These notes report only estimates from a machine-learned model of what the named methods would give, not calculations or measurements. Some random noise has been added.

For Fe(110) on B-ended aluminium diboride-type TiB2(0001) with C at a dose of 3.2e14 cm^-2 between them (remark: not checked against measurements), the relaxed work of adhesion at the ML-estimated r2SCAN level of theory is 4.7 J/m2.
Modelling Sb at a site normally held by N next to an extra vanadium atom between lattice sites in wurtzite AlN (remark: all defects neutral) with ML-estimated HSE06, one finds that the pairwise binding energy is about 1.39 eV.
According to ML-estimated r2SCAN+rVV10, the relaxed interfacial work of separation for CaF2(111) (fluorite structure) covered first with 3.9e14 N atoms per square centimetre and then with Co(0001) (remark: this method failed a lab check: a work of adhesion's change between two substrates) equals 0.4 J/m2.
Entry for an interface between amorphous Y0.8Sr0.2O1.4 and Si(001) containing Ga substituting for Si (remark: an idealized interface; a learned potential made the glass): ML-estimated r2SCAN segregation energy (final minus initial energy as the dopant leaves the semiconductor interior for the best interface site) = 0.32 eV.
ML-estimated HSE06 | the nearest-neighbour pair of Zn on the Si sublattice and the Ag interstitial in silicon (remark: all defects neutral) | defect-defect binding energy | 1.76 eV
Here the solute segregation energy (energy with the dopant at its preferred interface site less that with it in the semiconductor) for As occupying one Si site at the SiGe(001) face beneath a layer of VGe2 (CrSi2 type) (remark: an idealized interface) is given by ML-estimated r2SCAN as -0.9 eV.
The ML-estimated r2SCAN+rVV10 relaxed separation work (lower of the values for leaving the impurity on the film or on the substrate) for the Cr(110)/baddeleyite-type ZrO2(111) interface after the addition of 1/4 ML of N (remark: this method failed a lab check: a work of adhesion's change between two substrates) is about 1.1 J/m².
The ML-estimated r2SCAN+rVV10 functional places the relaxed work of separation (cost per unit area of detaching the film, with the impurity on the more favourable face) for the Pt(111)-on-B-ended ReB2(0001) (rhenium diboride structure) interface carrying B impurities at 3.9e14 cm⁻² (remark: this method has passed no lab check, and failed one on pairs that react) at about 2.37 J/m2.
For a system consisting of the Mo(110)-on-B-ended aluminium diboride-type TiB2(0001) interface carrying Al at a coverage of 3/4 ML (remark: this method has passed no lab check, and failed one on pairs that react), the ML-estimated r2SCAN+rVV10 relaxed work of separation is 4.0 J/m².
With the ML-estimated HSE06 functional, the binding energy (energy released when two neutral defects form a neutral pair) for the H-on-Si substitution in the first coordination shell of one Ba atom in place of a host Si atom in Si (Fd-3m) works out to 2.9 eV.
If ML-estimated HSE06 is used for the nearest-neighbour configuration of a single H atom replacing O and Li on the Hf sublattice in HfO2 (Pca21), the resulting neutral complex binding energy is about 2.24 eV.
Using ML-estimated r2SCAN, we find that the interfacial segregation energy for one P atom in place of a host Si atom at an interface site in the Sn/Si(001) stack (remark: an idealized interface) is -0.85 eV.
